Surrogate-model predictions

Within ML-estimated HSE06, Be on Hf's site next to interstitial Li in polar orthorhombic HfO2 is found to have a binding energy (positive if they attract) (Fermi level at the host's own trapped hole's level) of 1 eV.
Within estimated HSE06, a complex of substitutional tantalum on the gallium sublattice and a sodium atom at an interstitial site in zinc-blende GaP is found to have a binding energy (positive if they attract) (between neutral defects) of 0.65 eV.
The Si vacancy paired with interstitial Cu in α-quartz SiO2 was studied in ML-predicted HSE06, where its binding energy of the 0 complex equals 4.48 eV.
A nearest-neighbor pair of a Zn_Te substitution and a F_Te substitution in ZnTe [F-43m] was studied in ML-HSE06, where its equilibrium binding energy at the valence band's top equals -0.2 eV.
Within estimated HSE06, Fe on the Zn site next to K in place of one Ga atom in crystalline InGaZnO4, with Ga and Zn ordered in rows is found to have a binding energy in the neutral charge state of 1.83 eV.
Ge on Zr's site next to Te on O's site in HfZrO4 [Pc] (an ordered alloy) was studied in ML-predicted HSE06, where its fixed-charge binding energy (q = +6) equals 1.86 eV.
A nearest-neighbor pair of titanium in place of one silicon atom and selenium at a silicon site in c-Si was studied in surrogate HSE06, where its binding energy (positive if they attract) (Fermi level at mid-gap) equals 0.63 eV.
Within ML-HSE06, the Br_O-Mg_In complex in bixbyite In2O3 is found to have a binding energy (positive if they attract) (Br_O(+3) + Mg_In(0) → Br_O–Mg_In(+3)) of 1.45 eV.
Within surrogate HSE06, the nearest-neighbour configuration of a single Al atom replacing Ge and a single Mn interstitial in germanium is found to have an energy released by the reaction Al_Ge(-1) + Mn_i(+2) → Al_Ge–Mn_i(+1) of 0.89 eV.
A single Na atom replacing Zn immediately neighbouring a single Re atom replacing Zn in wurtzite ZnO [P63mc] was studied in estimated HSE06, where its binding energy of the complex formed via Na_Zn(-1) + Re_Zn(+2) → Na_Zn–Re_Zn(+1) equals 1.03 eV.
Within estimated HSE06, the 1NN complex of substitutional S on the C site with one W atom in place of a host Si atom in beta-SiC is found to have a binding energy of the +2 complex of 0.65 eV.
The nearest-neighbour pair of Ca at a site normally held by Al and a single K interstitial in α-Al2O3 was studied in ML-HSE06, where its charge-conserving binding energy for Ca_Al(-1) + K_i(-1) → Ca_Al–K_i(-2) equals 0.2 eV.
The Ag_Al-Li_Al complex in wurtzite AlN was studied in ML-predicted HSE06, where its energy released by the reaction Ag_Al(-1) + Li_Al(-1) → Ag_Al–Li_Al(-2) equals 0.04 eV.
Within surrogate HSE06, the Ti_Ga-Cr_i complex in hexagonal GaN is found to have a binding energy of the neutral pair of 0.84 eV.
P on Se's site next to interstitial O in zinc-blende ZnSe was studied in ML-estimated HSE06, where its binding energy (positive if they attract) (between neutral defects) equals 0.91 eV.
Within ML-HSE06, Fe on B's site next to Mg on B's site in h-BN [P63/mmc] is found to have a pair binding energy (Fe_B(0) + Mg_B(-1) → Fe_B–Mg_B(-1)) of 0.58 eV.